Estimates from a network trained on simulations for materials that may not exist

With ML-r2SCAN with HSE06 band edges, we obtain for Ir on top of N-terminated diamond(001) (remark: this method failed a lab check) a Schottky barrier height for electrons of 3.21 eV. Calculations on ZnCa$_{2}$As$_{2}$ in Cm with ML-r2SCAN+rVV10 yield a ΔE$_{f}$ of -1.14 eV atom⁻¹.